## Ir(111) bonded to tugarinovite-structured MoO2(010)
ML-r²SCAN+rVV10 results
remark: this method failed a lab check
ideal work of separation (W_sep): 1.54 J/m2

## Nb3Ga2C (P4132), (100) surface
ML-r2SCAN meta-GGA results
vacuum work function: 3.95 eV

## amorphous Si0.52Al0.24Zr0.13B0.11O0.73N0.73
ML-r²SCAN+rVV10 results
remark: a learned potential made the glass
formation energy E_f: -2.06 eV atom⁻¹

## crystalline PdCu on top of HfO2
ML-r2SCAN meta-GGA results
remark: a learned potential made the glass; this method failed a lab check
gate electrode EWF: 4.88 eV

## WMnB4 (R-3m), (0001) surface
ML-RPBE results
H adsorption energy (RPBE): -0.28 eV

## Rb2SrAs2O6 (C2/m), (001) surface, from the bulk band edges
ML-HSE06 hybrid DFT results
valence band maximum below the vacuum level: 4.80 eV

## P63/mmc WS2(0001)/Fd-3m Si(100) stack, fit 2
ML-r²SCAN+rVV10 with HSE06 band edges results
valence band discontinuity ΔE_v (positive if higher in WS2): -0.20 eV

## I-42m Cu2CdSnTe4(001) on P-3m1 BaMg2Bi2(0001)
ML-r²SCAN+rVV10 with HSE06 band edges results
valence band discontinuity ΔE_v (positive if higher in Cu2CdSnTe4): -0.74 eV

## Os(0001)/monolayer ZrSe2
ML-r²SCAN+rVV10 with HSE06 band edges results
remark: this method failed a lab check
φ_Bn: 0.39 eV

## Cmcm YSi(010) on R-3c IrF3(0001)
ML-r²SCAN+rVV10 results
remark: this method failed a lab check
separation work: 4.89 J/m2

## ZrSi on AlN(10-10)
ML-r2SCAN meta-GGA results
specific interfacial energy: 2.26 J/m2

## NaZn(BH4)3 (P21/c, #14), (10-1) slab
ML-r2SCAN meta-GGA results
valence band maximum below the vacuum level: 7.83 eV